Machine-learning estimates, not calculations

With surrogate HSE06, we obtain for the 1NN complex of F at a site normally held by O with Li substituting for Sn in rutile SnO2 a binding energy for E_F pinned at the conduction band's bottom of 2.03 eV.
With estimated HSE06, we obtain for the 1NN complex of the P-on-N substitution with B substituting for Si in beta-Si3N4 a binding energy (positive if they attract) (B_Si(0) + P_N(+2) + h⁺ → B_Si–P_N(+3)) of 2.99 eV.
Calculations on an extra H atom between lattice sites directly beside Sb occupying one Cu site in cuprite Cu2O with ML-predicted HSE06 yield a binding energy, neutral complex from neutral partners of 0.73 eV.
Calculations on a N_i interstitial beside silicon substituting for zinc in wurtzite ZnO with ML-estimated HSE06 yield a complex binding energy, Si_Zn(+2) + N_i(-1) → Si_Zn–N_i(+1) of 1.78 eV.